Properties predicted by machine learning (not simulated directly)

crystal	space group	theory	550 nm reflectance [%]
Zr5Al6Zn2Cu4	P63/mcm	ML-r2SCAN meta-GGA	52.8
LaScCu2Ga2	P-3m1	ML-r2SCAN meta-GGA	47.5
V2SnC	R-3m	ML-r2SCAN meta-GGA	50.8
ScSr2Al	P4/mmm	ML-r2SCAN meta-GGA	51.9
YMg7Zr7Sc7Fe2O7	I4/mmm	ML-r2SCAN meta-GGA	50.0
La2Ni4Al5	Fmmm	ML-r2SCAN meta-GGA	49.8
TaTi6In6Mo2Ir3	Pnma	ML-r2SCAN meta-GGA	55.4
NbGe	I41/amd	ML-r2SCAN meta-GGA	51.5
ZrTi2As	P2/m	ML-r2SCAN meta-GGA	52.2
Na3Au4Zn2Sn2	P-3m1	ML-r2SCAN meta-GGA	60.2
YScGaAl	F-43m	ML-r2SCAN meta-GGA	60.3
VZr5B4	C2/m	ML-r2SCAN meta-GGA	49.4
Ba5Sr5AgBiIr8	R3m	ML-r2SCAN meta-GGA	44.7
SbIr5Au4	C2/m	ML-r2SCAN meta-GGA	63.0
La9Sc6In3Ag4Pd26	R-3m	ML-r2SCAN meta-GGA	50.4
Co4ZnGa3	P4/mmm	ML-r2SCAN meta-GGA	50.9
HfFe2Ag5	I4/mmm	ML-r2SCAN meta-GGA	56.9
Ni7PdPt4	P-1	ML-r2SCAN meta-GGA	68.3
Hf2Pd4Sn3	C2/m	ML-r2SCAN meta-GGA	50.9
Sr4AlZnPt6	R-3m	ML-r2SCAN meta-GGA	53.4
MgHfNiPt	Pnma	ML-r2SCAN meta-GGA	49.8
Ba3Zn2Hf4	C2/m	ML-r2SCAN meta-GGA	50.9
YPd4Ni	F-43m	ML-r2SCAN meta-GGA	59.3
CaInAl	P63mc	ML-r2SCAN meta-GGA	67.9